Crystal, Space group, Method, Remark, Result
"amorphous SiO₂/HfO₂ with a mixed-oxide dipole layer (75% Lu, 25% Tm)", -, ML-r²SCAN, a learned potential made the glass; this method failed a lab check; the HfO2 is largely crystalline, gate threshold voltage shift -0.234 V
hexagonal Ba₁₀V₆O₂₅, P-6, ML-r²SCAN, -, valence-band hole effective mass 23.0 m_0